Values estimated by a neural network (not simulated directly):

Compound & Theory & Remark & Zero-frequency dielectric constant \\
\hline
amorphous B88Ti7Si5 oxide & ML-DFT-r2SCAN & a learned potential made the glass & 4.03 \\
Sn-Si-Ga-O glass (cation ratio Sn:Si:Ga = 66:28:6) & ML-DFT-r2SCAN & a learned potential made the glass & 11.0 \\
Zr-Pb-O glass (cation ratio Zr:Pb = 58:42) & ML-DFT-r2SCAN & a learned potential made the glass & 22.9 \\
amorphous In43Sn38Mg19 oxide & ML-DFT-r2SCAN & a learned potential made the glass & 14.8 \\
Si$_{0.467}$N$_{0.533}$:H glass (40 at.% H, mass density 2.312 g cm⁻³) & ML-DFT-r2SCAN & a learned potential made the glass & 6.19 \\
Hf$_{30.2}$Y$_{6.6}$O$_{48.6}$N$_{14.5}$ glass & ML-DFT-r2SCAN & a learned potential made the glass & 21.7 \\
Al$_{24.6}$Hf$_{15.1}$O$_{46.4}$N$_{13.9}$ glass & ML-DFT-r2SCAN & a learned potential made the glass & 13.8 \\
gallium-tin-silicon glass (41 at.% Ga, 12 at.% Sn and 47 at.% Si) & ML-DFT-r2SCAN & a learned potential made the glass & 19.7 \\
HfTe glass & ML-DFT-r2SCAN & a learned potential made the glass & 17.8 \\
Al$_{38.1}$Sc$_{10.1}$O$_{10.9}$N$_{40.9}$ glass & ML-DFT-r2SCAN & a learned potential made the glass & 12.7 \\
arsenic-antimony-sulfur glass (29 at.% As, 39 at.% Sb and 32 at.% S) & ML-DFT-r2SCAN & a learned potential made the glass & 24.4 \\
Si$_{0.135}$B$_{0.775}$C$_{0.09}$:H glass (11 at.% H, mass density 2.239 g cm⁻³) & ML-DFT-r2SCAN & a learned potential made the glass & 16.2 \\
amorphous Fe49Ni47Ti4 oxide & ML-DFT-r2SCAN & a learned potential made the glass & 14.3 \\
amorphous Si59Ca41 oxynitride with 47% N & ML-DFT-r2SCAN & a learned potential made the glass & 10.5 \\
indium-arsenic-selenium glass (21 at.% In, 27 at.% As and 52 at.% Se) & ML-DFT-r2SCAN & a learned potential made the glass & 16.6 \\
amorphous Si62Ti26Al12 oxide & ML-DFT-r2SCAN & a learned potential made the glass & 6.23 \\